Crystal & Symmetry & Case & Theory & Remark & Result \\
\hline
tetragonal CeOs$_2$Si$_2$ (cerium osmium silicide) & No. 139 & neutral Ce vacancy defect, Ce-rich & ML-r²SCAN & - & energy of formation 5.0 eV \\
Co$_{45}$Nb$_{24}$Ni$_{18}$Si$_{13}$ metallic glass & - & - & ML-r²SCAN & a learned potential made the glass; the modulus is about 15% above a fully relaxed glass's & E 164 GPa \\
monoclinic MnAlF$_5$ (manganese aluminum fluoride) & No. 15 & - & ML-r2SCAN+U & without LO-TO splitting & highest phonon wavenumber at q = 0 (without LO–TO splitting) 692 1/cm \\
Yb11TiRh7B16 & I4/mmm & (001) surface & ML-r²SCAN & - & surface formation energy 1.2 J m⁻² \\
trigonal Rb$_4$Au$_6$S$_5$ (rubidium gold sulfide) & No. 157 & - & ML-r2SCAN and r2SCAN+rVV10 & - & electronic contribution to the dielectric constant 4.5 \\
La11Rh4Al9 & Cmmm & - & ML-r²SCAN & - & plasma energy 2.4 eV \\
rhombohedral Fe$_3$Co$_2$Sn$_5$F$_{32}$ (iron cobalt tin fluoride) & No. 160 & - & ML-r2SCAN and HSE06 & - & electronic contribution to the dielectric constant 2.2 \\
a-As$_{23}$Sb$_8$Se$_{10}$Si$_{17}$Te$_{42}$ & - & - & an ML model of a learned potential & - & dens. 4.7 g/cm3 \\
B & Pnnm & (110) surface & ML-r²SCAN & - & valence band maximum below the vacuum level 4.8 eV \\
amorphous Al$_2$O$_3$ with a crystalline MoC metal gate, with 4.5 O/nm² at the interface & - & - & ML-r²SCAN & a learned potential made the glass; this method failed a lab check & effective work function 4.5 eV \\
In(001)/1L-PbI$_2$ contact & - & - & ML-r2SCAN+rVV10 with HSE06 band edges & this method failed a lab check & n-type Schottky barrier -0.2 eV \\
a-Ge$_{0.96}$Al$_{0.04}$O$_x$N$_y$ (N/(N+O) = 0.35) & - & - & ML-r²SCAN & a learned potential made the glass & zero-frequency dielectric constant 9 \\